These calculated values have been blurred a little, so none is exact

Q: What does approximate HSE06 give for a complex of a vacant O site and a H_i interstitial in α-Al2O3 (remark: the atom fills the vacancy)?
A: The binding energy associated with v_O(0) + H_i(+1) → v_O–H_i(+1) is 3.72 eV.

Task: estimate the approximate HSE06 result for Y substituting for Hf beside Lu at a Hf site in monoclinic HfO2 [P21/c] (remark: the host may rearrange around Lu_Hf–Y_Hf(+2); the host may rearrange around Y_Hf(+1)).
Answer: fixed-charge binding energy (q = +2) 1.25 eV

Task: estimate the approximate HSE06 result for Zr substituting for Si paired with C on the Si sublattice at nearest-neighbour distance in α-quartz SiO2 (remark: C_Si–Zr_Si(-2) has rearranged away from the named sites; the host may rearrange around C_Si–Zr_Si(-2); some electrons of C_Si(-2) may be the host's own; the host may rearrange around C_Si(-2)).
Answer: binding energy (positive if they attract) (C_Si(-2) + Zr_Si(0) → C_Si–Zr_Si(-2)) 2.77 eV